Approximate values from a learned model (not first-principles results).

ML-r2SCAN+rVV10 gives Li2IrSe3 (space group Cc) a directionally averaged lattice thermal conductivity κ$_{l}$ at 300 K for a monoisotopic composition (Peierls–Boltzmann equation, r2SCAN) of 2.83 W/m-K.
ML-r2SCAN meta-GGA gives Sr3RuC4 (space group P2) (at 300 K) a κ$_{L}$ (isotopically pure) of 2.99 W/m-K.
ML-r2SCAN meta-GGA gives cubic InAs$_{3}$N$_{4}$ (space group P$\bar{4}$3m) (temperature: 300) a directionally averaged lattice thermal conductivity κ$_{l}$ at 300 K for a monoisotopic composition (Peierls–Boltzmann equation, r2SCAN) of 10.3 W/m-K.
ML-r2SCAN meta-GGA predicts that tetragonal CuAlSiSe$_{4}$ (space group I$\bar{4}$) (at 300 K) has a κ$_{L}$ (isotopically pure) of 6.4 W/m-K.